Estimates for ideal, clean interfaces

At the surrogate r2SCAN+rVV10 level, Pnnm PtGe2(010) on Pm-3n Cr3Si(110) shows a work of separation per unit area of 4.05 J/m². According to surrogate r2SCAN+rVV10, P63/mcm Zr5Al3C(10-10) on Pm-3m NiAl(110) has a work of separation per unit area of 3.25 J/m². At the surrogate r2SCAN+rVV10 level, a hexagonal V2AlC(0001)/paraelectric BaAl2O4(0001) junction (remark: this method failed a lab check: work of separation) shows a work of separation per unit area of 2.73 J/m². According to surrogate r2SCAN+rVV10, a cubic MgAg(110)/trigonal SiO2(01-11) junction (remark: this method failed a lab check: work of separation) has a work of separation per unit area of 1.67 J/m².